Ir7Ga3 in C2/m, #12 by ML-r2SCAN => RMS Fermi velocity 3.4 ×10⁵ m/s
CdGa2Si6GeN12 in Pmn21, #31 by ML-HSE06 => estimated energy gap including spin-orbit interaction 4.4 eV